formula; theory; remark; electron barrier [eV]
Pmn21 WTe2(001) on Fd-3m Si(111), fit 4; ML-r2SCAN+rVV10 with HSE06 band edges; this method failed a lab check; 0.49
cubic Al(111)/tetragonal KN3(100); ML-r2SCAN+rVV10 with HSE06 band edges; this method failed a lab check; 1.97
cubic NbC(100)/cubic BAs(110); ML-r2SCAN+rVV10 with HSE06 band edges; this method failed a lab check; 1.45
cubic Au(100)/cubic AgCl(100); ML-r2SCAN+rVV10 with HSE06 band edges; this method failed a lab check; 1.35
TiSi2(111) [Fddd]/tetragonal Ba2OTe(001); ML-r2SCAN+rVV10 with HSE06 band edges; this method failed a lab check; 0.99
Pm-3m TmIn3(111) on Pnma SrGd2O4(001); ML-r2SCAN+rVV10 with HSE06 band edges; "this method failed a lab check; 4f levels left out"; 1.27
hexagonal WC(10-10)/cubic ScNiBi(100); ML-r2SCAN+rVV10 with HSE06 band edges; this method failed a lab check; 0.31
cubic TbMg(110)/monoclinic Al2Ge2O7(11-1); ML-r2SCAN+rVV10 with HSE06 band edges; "this method failed a lab check; 4f levels left out"; 0.57
cubic Ni(100)/monoclinic Mg3P2O8(011); ML-r2SCAN+rVV10 with HSE06 band edges; this method failed a lab check; 2.81
Fm-3m NdSb(100) on I4/mmm RbAgO(100); ML-r2SCAN+rVV10 with HSE06 band edges; "this method failed a lab check; 4f levels left out"; 0.42
rhombohedral Ni3S2(10-11)/rhombohedral SrCN2(01-12), lattice match 4; ML-r2SCAN+rVV10 with HSE06 band edges; this method failed a lab check; 2.56
TaN(10-10) [P-62m]/trigonal BaMg2As2(0001); ML-r2SCAN+rVV10 with HSE06 band edges; this method failed a lab check; 0.34